Machine-learning estimates

[ML-r2SCAN meta-GGA] Rb₂BrCl₅ (space group P2₁/m): shear modulus = 5.1 GPa
[ML-r2SCAN meta-GGA] Pt₈Ga₂Ge (space group C2/m): shear modulus = 44.0 GPa
[ML-r2SCAN meta-GGA] Ba₈SrGa₂ (space group C2/m): shear modulus = 6.7 GPa
[ML-r2SCAN+rVV10] GeOCl₂ (space group Pnna): shear modulus = 6.8 GPa